NiSi$_{2}$(111)–single-layer ZrSe$_{3}$ interface
functional: ML-r2SCAN+rVV10
work per unit area to rigidly separate the interface: 0.99 J/m2

Sc$_{3}$Ba/amorphous Al$_{2}$O$_{3}$
functional: ML-r²SCAN
remark: a learned potential made the glass
unrelaxed W$_{ad}$: 3.00 J/m2

LuV3O9 (space group C2/c), (10-1) surface, from the bulk band edges
functional: ML-r²SCAN
ionization energy: 9.06 eV

amorphous Al54Hf24La22 oxide
functional: ML-r2SCAN+rVV10
remark: a learned potential made the glass
Young modulus: 121 GPa

tetragonal ThOSe(001) covered by cubic BaO(100)
functional: ML-r2SCAN+rVV10 with HSE06 band edges
valence band offset E$_{v}$(BaO) − E$_{v}$(ThOSe): 0.82 eV

MgEu$_{2}$Li (space group P4/mmm)
functional: ML-r2SCAN+rVV10
modulus of rigidity (G): 12.5 GPa

La$_{3}$Cr/amorphous HfO$_{2}$
functional: ML-r²SCAN
remark: a learned potential made the glass
unrelaxed W$_{ad}$: 3.10 J/m2

O6N3Cl2Br (space group Imm2)
functional: ML-r²SCAN
electronic dielectric permittivity ε$_{el}$ (r2SCAN meta-GGA): 3.08

V2Ni5Te2O16 (space group P21/c)
functional: ML-r²SCAN
remark: without LO-TO splitting
highest Γ-point phonon frequency: 890 cm^-1

HfTlO$_{2}$I (space group P2$_{1}$/m)
functional: ML-r2SCAN+rVV10
electron band mass: 0.86 m₀

ScCd/amorphous Al$_{2}$O$_{3}$
functional: ML-r²SCAN
remark: a learned potential made the glass; this method failed a lab check
metal gate effective work function: 3.50 eV

Ga$_{2}$SrO$_{4}$ (space group I$\bar{4}$2d), vacancy on the O sublattice
functional: ML-DD-RSH-CAM
remark: further charges may be stable
transition level ε(1+/0) measured from the VBM: 4.18 eV